crystal	space group	method	shear modulus μ [GPa]
W2Se	P4/nmm	ML-r2SCAN+D4	52